Machine-learning estimates for known or invented materials (not simulated directly):

We ran ML-RPBE on the (133) surface of Pt5CuSi (Fmmm) and found that its adsorption energy of O by RPBE is 0.64 eV.

We ran ML-r2SCAN on Li2NiH4 (Cmce) and found that its bulk modulus is 49.4 GPa.

We ran ML-r2SCAN on the (Rh_Si + Si_Rh) defect complex in Al2RhSi3 (#20) (charge: 0) and found that its energy to exchange two nearby atoms is 1.35 eV.

We ran ML-r²SCAN+rVV10 on LiMgAs (I-4m2) (remark: without LO-TO splitting) and found that its highest zone-center phonon frequency is 372 cm-1.

When LaTeI (#62) is calculated with ML-r²SCAN+rVV10, the mean electron effective mass is 0.68 m_e.

When I-42m Cu2CdGeTe4(110) on P63/mmc WSe2(0001) is calculated with ML-r²SCAN+rVV10 (remark: this method failed a lab check), the work of separation is 0.21 J/m².

When Cu6Al2CrTiO10 (#2) is calculated with ML-HSE06, the estimated band gap is 2.48 eV.

When amorphous yttrium-arsenic-selenium (19 at.% Y, 46 at.% As and 35 at.% Se) is calculated with ML-r²SCAN+rVV10 (remark: a learned potential made the glass), the formation energy is -0.66 eV/atom.

We ran ML-r2SCAN on LiHoSe2 (#166) and found that its shear modulus is 28.1 GPa.

We ran ML-r²SCAN+rVV10 on the (110) surface of La3RhTe2 (I4/mmm) and found that its surface energy is 0.64 J/m2.

We ran ML-r2SCAN on a dilute Si dopant in Ti (#191) and found that its heat of solution from its element is -1.32 eV.

We ran ML-r2SCAN on NbAsO4 (#33) (remark: without LO-TO splitting) and found that its highest zone-center phonon frequency is 951 cm-1.

When Ra3Sr2CaTe6 (#12) is calculated with ML-HSE06, the electronic permittivity is 5.34.

When Li vacancy migration in LiGaCo2 (#166) (ion charge: 1, path: the easiest) is calculated with ML-HSE06 on a learned potential's paths, the migration barrier is 0.46 eV.

When O_i diffusion in MgGe2O4 (#63) (ion charge: -2, path: the easiest) is calculated with ML-r²SCAN+U on a learned potential's paths, the migration barrier is 0.58 eV.

When the SrY2Cu2O6(312) surface (#139) (from the bulk band edges) is calculated with ML-HSE06, the ionization energy is 5.27 eV.

When zinc sulfide (001) with a ZrNi3 overlayer is calculated with ML-r²SCAN with HSE06 band edges (remark: this method failed a lab check), the electron barrier is 1.01 eV.

We ran ML-HSE06 on the Ba4Sc2In2TeW2Se13(01-11) surface (#147) (from the bulk band edges) and found that its ionization energy is 4.88 eV.

We ran ML-r²SCAN+rVV10 on GdCo3Si (#99) and found that its bulk modulus is 129 GPa.

We ran ML-r²SCAN+rVV10 on SbP3Se9 (#9) (temperature: 300) and found that its mean lattice thermal conductivity with one isotope of each element at 300 K by the Boltzmann equation in r2SCAN is 0.47 W/(m K).

We ran ML-HSE06 on Rb2MgZnF6 (#123) and found that its estimated band gap is 7.56 eV.

When amorphous Ge16Ag20Sb5Te59 is calculated with ML-r²SCAN+rVV10 (remark: a learned potential made the glass), the formation energy is 0.04 eV/atom.

We ran an ML model of a dielectric-dependent hybrid with spin–orbit coupling on the potassium tantalate/Sr0.5Pb0.5Zr0.5Sn0.5O3 heterojunction on SrHf0.75Ti0.25O3(001) (remark: this method failed a lab check) and found that its hole barrier from the first layer into the second is -0.72 eV.

We ran ML-r2SCAN on BaMgAs2 (#44) and found that its bulk modulus is 44.7 GPa.